# Values estimated by a neural network for possibly hypothetical materials

When Ir<sub>3</sub>B<sub>2</sub> (iridium boride) in Fdd2 is calculated with ML-DFT-r2SCAN, the lowest bare plasma energy over all polarisations is 3.42 eV.
When a-SiO<sub>2</sub>–La<sub>2</sub>O<sub>3</sub>–MgO (62.5 mol% SiO<sub>2</sub>, 13.6 mol% La<sub>2</sub>O<sub>3</sub>, 23.9 mol% MgO) is calculated with ML-r2SCAN+rVV10 (remark: a learned potential made the glass), the mean coordination of the cations is 4.95.